Task: estimate the ML-r2SCAN meta-GGA result for a-SiAlON (33.9 at.% Si, 3.4 at.% Al, 42.7 at.% O and 20.1 at.% N) (remark: a learned potential made the glass).
Answer: predicted energy gap including band tails 3.85 eV

Q: What does ML-r2SCAN meta-GGA give for a dilute Ga solute in La (P63/mmc)?
A: The heat of solution with respect to the pure elemental solute is -0.91 eV.